Rough figures, taken from calculations and perturbed at random

approximate HSE06 gives a H interstitial next to an extra, interstitial H atom in HfZrO4 in Pc (an ordered alloy) a 0/-2 level, VBM-referenced of 3.79 eV.

approximate HSE06 gives Be on the C site paired with Sn replacing a C atom in cubic diamond (C) a transition level for +1/0 relative to the VBM of 0.72 eV.

approximate HSE06 predicts that the Hf_Si-O_i complex in alpha-quartz SiO2 in P3221 has a transition level above valence band (-1/-2) of 4.18 eV.

approximate HSE06 gives the F_O substitutional defect in the first coordination shell of an extra F atom between lattice sites in InGaZnO4 in P2/m (an ordered alloy) a transition level above valence band (+1/0) of 0.15 eV.

approximate HSE06 predicts that a single H interstitial next to Zn substituting for In in bixbyite In2O3 has a +1/0 ionization level above the VBM of 0.5 eV.

approximate HSE06 gives a Se_Si substitution in diamond cubic Si in Fd-3m a thermodynamic +2/+1 level above the valence band of 0.94 eV.

approximate HSE06 predicts that C occupying one O site paired with Sr substituting for Hf at nearest-neighbour distance in monoclinic HfO2 (remark: the host may rearrange around C_O–Sr_Hf(+1)) has a transition level above valence band (+2/+1) of 4.36 eV.

approximate HSE06 gives a nearest-neighbor pair of a F atom at an interstitial site and a Si_Zr substitution in monoclinic ZrO2 (remark: some electrons of Si_Zr–F_i(-3) may be the host's own; Si_Zr–F_i can rearrange into a lower defect) a location of ε(-1/-3) above the valence band edge of 5.27 eV.

approximate HSE06 predicts that an O_i interstitial in hexagonal La2O3 (remark: the host may rearrange around O_i(+2)) has a +2/0 ionization level above the VBM of 0.78 eV.

approximate HSE06 gives interstitial F paired with S at a site normally held by N at nearest-neighbour distance in wurtzite GaN (remark: the host may rearrange around S_N–F_i(+2)) an energy of the +2/0 transition above the valence band top of 1.34 eV.

approximate HSE06 gives a nearest-neighbor pair of C substituting for As and Be at a B site in cubic BAs in F-43m (remark: Be_B–C_As(0) may not be converged) a transition level above valence band (0/-1) of 0.33 eV.